Surrogate-model predictions

Crystal, Method, Remark, Work of separation W_sep [J m⁻²]
orthorhombic Ru₅Si₃(110) on an orthorhombic Pd₃S(110) substrate, surrogate r²SCAN+rVV10, -, 3.6
Fm-3m Ir(110) on Pm-3m BaSnO3(110), surrogate r²SCAN+rVV10, this method failed a lab check: work of separation, 2.3
P42/mnm CrO2(100) on I-42m Cu2HgSiTe4(110), surrogate r²SCAN+rVV10, this method failed a lab check: work of separation, 1
Pnma GdScO3(100) on F-43m SiC(110), surrogate r²SCAN+rVV10, -, 2.7
Fm-3m Ag(111) on F-43m YNiBi(110), surrogate r²SCAN+rVV10, this method failed a lab check: work of separation, 1.7
MgCu2-type YNi₂(100) on a tetragonal Ni₂B(211) substrate, surrogate r²SCAN+rVV10, -, 3.7
Pnma NiGe(011) on Pm-3m CoAl(111), surrogate r²SCAN+rVV10, -, 3.6
tetragonal Nd₂O₂Te(103) on a rhombohedral KDyS₂(101̄4) substrate, surrogate r²SCAN+rVV10, -, 1
cubic TaN(100) on a γ-Ni(100) substrate, surrogate r²SCAN+rVV10, -, 3.3
rhombohedral NdAlO₃(011̄2) on a kesterite-type Cu₂ZnSnS₄(100) substrate, surrogate r²SCAN+rVV10, -, 1.1
tetragonal CdGeAs₂(101) on a tetragonal MgF₂(110) substrate, surrogate r²SCAN+rVV10, -, 0.4
P-62m Pd2Si(0001) on Fm-3m CoSi2(111), surrogate r²SCAN+rVV10, -, 3
cubic ZrRh₃(110) on a tetragonal ScVO₄(101) substrate, surrogate r²SCAN+rVV10, this method failed a lab check: work of separation, 2.1
Nowotny–Juza LiZnP(110) on an α-GaF₃(101̄4) substrate, surrogate r²SCAN+rVV10, -, 1.1
hexagonal Re(0001) on a tetragonal YB₄(100) substrate, surrogate r²SCAN+rVV10, -, 3
Immm CsO(011) on P63mc AlN(11-20), surrogate r²SCAN+rVV10, -, 0.4